Machine-learning estimates, not calculations

crystal & theory & remark & work of separation [J/m²] \\
\hline
Pm-3n Mo3Ga(110) on P6222 TaGe2(10-10) & ML-predicted r2SCAN+rVV10 & - & 4.9 \\
tetragonal MnPt(101) on tetragonal ThOSe(001) & ML-predicted r2SCAN+rVV10 & this method failed a lab check: work of separation & 1 \\
Pm-3m Ti3AlN(100) on P63/mmc Hf(10-11) & ML-predicted r2SCAN+rVV10 & - & 3.8 \\
orthorhombic MgB$_{4}$(101) on rhombohedral RbHoSe$_{2}$(10-14) & ML-predicted r2SCAN+rVV10 & - & 1.4 \\
hexagonal V$_{2}$AlC(0001) on cubic HfMo$_{2}$(110) & ML-predicted r2SCAN+rVV10 & - & 4.8 \\
P63/mmc Ti2InN(0001) on P63/mmc C(0001) & ML-predicted r2SCAN+rVV10 & - & 1.9 \\
K(110)/ruthenium diboride-type OsB$_{2}$(210) stack & ML-predicted r2SCAN+rVV10 & this method has passed no lab check, and failed one on pairs that react & 1.4 \\
hexagonal Ni$_{3}$N(0001) on cubic Co$_{2}$MnSi(111) & ML-predicted r2SCAN+rVV10 & - & 4.2 \\
tetragonal BaNb$_{4}$O$_{6}$(001) on cubic SrO(100) & ML-predicted r2SCAN+rVV10 & this method failed a lab check: work of separation & 1.1 \\
cubic ThSe(100) on rhombohedral Cs$_{2}$O(0001) & ML-predicted r2SCAN+rVV10 & this method failed a lab check: work of separation & 0.2 \\
Pnma AlO2H(100) on P4/nmm PbClF(001) & ML-predicted r2SCAN+rVV10 & - & 0.3 \\
monoclinic Ni$_{3}$Sn$_{4}$(001) on cubic CuCl(110) & ML-predicted r2SCAN+rVV10 & this method failed a lab check: work of separation & 1 \\
cubic Yb(111) on cubic ScRh$_{3}$(111) & ML-predicted r2SCAN+rVV10 & - & 3 \\
trigonal SnS$_{2}$(0001) on monoclinic ZnSiO$_{3}$(110) & ML-predicted r2SCAN+rVV10 & - & 0.3 \\
Zn(0001)/FeB-type TiSi(110) stack & ML-predicted r2SCAN+rVV10 & this method has passed no lab check, and failed one on pairs that react & 1.9 \\
hexagonal Pd$_{2}$Ge(10-10) on cubic ZnS(110) & ML-predicted r2SCAN+rVV10 & this method failed a lab check: work of separation & 1.1 \\
cubic Fe(110) on cubic RuAl(100) & ML-predicted r2SCAN+rVV10 & - & 4.8 \\
TiO$_{2}$(100) (P4$_{2}$/mnm) on cubic KCl(100) & ML-predicted r2SCAN+rVV10 & - & 0.4 \\
P4/mbm Mo3B2(201) on P63/mmc WSe2(0001) & ML-predicted r2SCAN+rVV10 & this method failed a lab check: work of separation & 0.9 \\
cubic LaNi$_{2}$(110) on cubic BeSe(110) & ML-predicted r2SCAN+rVV10 & this method failed a lab check: work of separation & 1.4 \\
tetragonal Zr$_{3}$Te(110) on tetragonal BaSrTi$_{2}$O$_{6}$(110) [perovskite (100)] & ML-predicted r2SCAN+rVV10 & this method failed a lab check: work of separation & 3 \\
cubic NdPt$_{2}$(111) on cubic Ir(110) & ML-predicted r2SCAN+rVV10 & - & 4.7 \\
tetragonal ZrS(001) on cubic TbZn(100) & ML-predicted r2SCAN+rVV10 & - & 2.3 \\
cubic LaMg$_{3}$(100) on cubic GaP(110) & ML-predicted r2SCAN+rVV10 & this method failed a lab check: work of separation & 1.8 \\